Estimates for ideal, clean interfaces

{"compound": "hexagonal RhTe(10-10)/rhombohedral LiPb(10-11) interface", "method": "ML-estimated r²SCAN+rVV10", "work of separation [J/m²]": 1.2}
{"compound": "orthorhombic LaBO3(100)/orthorhombic Cs2Se3(010) interface", "method": "ML-estimated r²SCAN+rVV10", "work of separation [J/m²]": 0.4}
{"compound": "P63/mmc Zn(0001) on P63/mmc Os(10-10)", "method": "ML-estimated r²SCAN+rVV10", "work of separation [J/m²]": 3.8}
{"compound": "hexagonal CaP(10-10)/tetragonal MnF2(101) interface", "method": "ML-estimated r²SCAN+rVV10", "work of separation [J/m²]": 1.5}
{"compound": "tetragonal Mn2Au(110)/cubic Co2FeAl(110) interface", "method": "ML-estimated r²SCAN+rVV10", "work of separation [J/m²]": 3.3}
{"compound": "F-43m ZnS(110) on P-1 HfZrO4(001) [baddeleyite (001)]", "method": "ML-estimated r²SCAN+rVV10", "work of separation [J/m²]": 0.7}
{"compound": "R-3m KHoS2(0001) on P-421m BaS3(100)", "method": "ML-estimated r²SCAN+rVV10", "work of separation [J/m²]": 0.5}
{"compound": "Fm-3m Ag(100) on Pm-3m ScPd3(100)", "method": "ML-estimated r²SCAN+rVV10", "work of separation [J/m²]": 3.3}
{"compound": "tetragonal Ir3Si(101)/rhombohedral AlF3(01-12) interface", "method": "ML-estimated r²SCAN+rVV10", "remark": "this method failed a lab check: work of separation", "work of separation [J/m²]": 0.4}
{"compound": "cubic HfRu(110)/cubic ScPtSb(110) interface", "method": "ML-estimated r²SCAN+rVV10", "remark": "this method failed a lab check: work of separation", "work of separation [J/m²]": 3.5}
{"compound": "cubic Nb3Pt(100)/tetragonal Na4OI2(001) interface", "method": "ML-estimated r²SCAN+rVV10", "remark": "this method failed a lab check: work of separation", "work of separation [J/m²]": 0.6}
{"compound": "P63/m Nb3Se4(10-10) on P21/m HfTe3(001)", "method": "ML-estimated r²SCAN+rVV10", "work of separation [J/m²]": 1}
{"compound": "trigonal Si3N4(10-10)/cubic Pr2O3(110) interface", "method": "ML-estimated r²SCAN+rVV10", "work of separation [J/m²]": 2.5}
{"compound": "P63/mmc Pt2Si3(0001) on R-3m SrCN2(11-20)", "method": "ML-estimated r²SCAN+rVV10", "remark": "this method failed a lab check: work of separation", "work of separation [J/m²]": 1.2}
{"compound": "hexagonal Sc5Si3(10-10)/cubic HoRh(110) interface", "method": "ML-estimated r²SCAN+rVV10", "work of separation [J/m²]": 3}
{"compound": "rhombohedral Zr3O(0001)/rhombohedral Ba3P2O8(0001) interface", "method": "ML-estimated r²SCAN+rVV10", "remark": "this method failed a lab check: work of separation", "work of separation [J/m²]": 0.6}
{"compound": "rhombohedral BiI3(01-12)/rhombohedral Sb2Te3(0001) interface", "method": "ML-estimated r²SCAN+rVV10", "work of separation [J/m²]": 0.2}
{"compound": "cubic LaPd3(111)/rhombohedral NiCl2(0001) interface", "method": "ML-estimated r²SCAN+rVV10", "remark": "this method failed a lab check: work of separation", "work of separation [J/m²]": 0.5}
{"compound": "tetragonal MnPt(001)/cubic SrSe(100) interface", "method": "ML-estimated r²SCAN+rVV10", "remark": "this method failed a lab check: work of separation", "work of separation [J/m²]": 1.1}
{"compound": "monoclinic TaSb2(001)/tetragonal CuGaS2(110) interface", "method": "ML-estimated r²SCAN+rVV10", "remark": "this method failed a lab check: work of separation", "work of separation [J/m²]": 2.1}
{"compound": "tetragonal PrOBr(001)/cubic CaSe(100) interface", "method": "ML-estimated r²SCAN+rVV10", "work of separation [J/m²]": 0.5}
{"compound": "Pm-3m BaSnO3(110) on Fm-3m NaBr(110)", "method": "ML-estimated r²SCAN+rVV10", "work of separation [J/m²]": 1}
{"compound": "orthorhombic ScSi(001)/cubic Mo3Al2C(100) interface", "method": "ML-estimated r²SCAN+rVV10", "work of separation [J/m²]": 3.1}
{"compound": "I41md TaP(101) on Fm-3m Rh(111)", "method": "ML-estimated r²SCAN+rVV10", "work of separation [J/m²]": 4.7}